Machine-learning estimates, not calculations

## ZrC(100) (Fm-3m)/Rb2TeCl6(100) (Fm-3m) junction
surrogate r2SCAN+rVV10 results
remark: this method failed a lab check: work of separation
work of separation: 0.29 J/m2

## Ti3B4(001) (Immm)/CaMg2Sb2(10-11) (P-3m1) junction
surrogate r2SCAN+rVV10 results
remark: this method failed a lab check: work of separation
work of separation: 1.31 J/m2

## P6422 TaSi2(0001) on R-3m SmSI(0001)
surrogate r2SCAN+rVV10 results
remark: this method failed a lab check: work of separation
work of separation: 0.77 J/m2

## Pnma PtSi(101) on P63/mmc Nb2GaC(0001)
surrogate r2SCAN+rVV10 results
work of separation: 4.4 J/m2

## Nb5Si3(100) (I4/mcm)/FePt(001) (P4/mmm) junction
surrogate r2SCAN+rVV10 results
work of separation: 4.62 J/m2

## SrZnF4(101) (I41/a)/CdSe(110) (F-43m) junction
surrogate r2SCAN+rVV10 results
work of separation: 0.77 J/m2

## Mo2N(001) (I41/amd)/Sm(0001) (P63/mmc) junction
surrogate r2SCAN+rVV10 results
work of separation: 3.26 J/m2

## I4/mcm Pt3Ge(101) on P63/mmc Tl(0001)
surrogate r2SCAN+rVV10 results
work of separation: 1.9 J/m2

## In(101) on an orthorhombic perovskite-structured YAlO3(010) substrate
surrogate r2SCAN+rVV10 results
remark: this method failed a lab check: a work of adhesion's change between two substrates
work of separation: 1.37 J/m2

## NdMg2(111) (Fd-3m)/Ag(111) (Fm-3m) junction
surrogate r2SCAN+rVV10 results
work of separation: 1.94 J/m2

## P213 PdGa(100) on Pna21 BiInO3(010)
surrogate r2SCAN+rVV10 results
remark: this method failed a lab check: work of separation
work of separation: 1.22 J/m2

## NiTe2(0001) (P-3m1)/Zr(10-11) (P63/mmc) junction
surrogate r2SCAN+rVV10 results
work of separation: 2.59 J/m2

## AgMg(110) on a rutile-structured SnO2(110) substrate
surrogate r2SCAN+rVV10 results
remark: this method failed a lab check: a work of adhesion's change between two substrates
work of separation: 2.01 J/m2

## LaS(100) (Fm-3m)/V5Si3(100) (I4/mcm) junction
surrogate r2SCAN+rVV10 results
work of separation: 2.2 J/m2

## CuAu(101) on SrO(001) (rock salt structure)
surrogate r2SCAN+rVV10 results
remark: this method failed a lab check: a work of adhesion's change between two substrates
work of separation: 0.9 J/m2

## Ta(110) on a thortveitite-structured Y2Si2O7(110) substrate
surrogate r2SCAN+rVV10 results
remark: this method failed a lab check: a work of adhesion's change between two substrates
work of separation: 1.64 J/m2

## PtCoO2(0001) (R-3m)/SiO2(001) (P41212) junction
surrogate r2SCAN+rVV10 results
remark: this method failed a lab check: work of separation
work of separation: 2.92 J/m2

## TiW(110) (Fd-3m) [bcc (110)]/ZnSe(110) (F-43m) junction
surrogate r2SCAN+rVV10 results
remark: this method failed a lab check: work of separation
work of separation: 2.25 J/m2

## Al(111) on a B-type pentoxide-structured Ta2O5(111) substrate
surrogate r2SCAN+rVV10 results
remark: this method failed a lab check: a work of adhesion's change between two substrates
work of separation: 1.03 J/m2

## BaNb4O6(100) (P4/mmm)/Cu2ZnGeTe4(001) (I-4) junction
surrogate r2SCAN+rVV10 results
remark: this method failed a lab check: work of separation
work of separation: 1.88 J/m2

## CoSn(10-10) (P6/mmm)/WB2(0001) (P63/mmc) junction
surrogate r2SCAN+rVV10 results
work of separation: 4.39 J/m2

## W(110) (Im-3m)/Pd16S7(110) (I-43m) junction
surrogate r2SCAN+rVV10 results
work of separation: 4.25 J/m2

## Y(0001) on a W5Si3-structured Mo5Si3(101) substrate
surrogate r2SCAN+rVV10 results
remark: this method has passed no lab check, and failed one on pairs that react
work of separation: 3.55 J/m2

## Ti3AlC(110) (Pm-3m)/FePt(101) (P4/mmm) junction
surrogate r2SCAN+rVV10 results
work of separation: 4.14 J/m2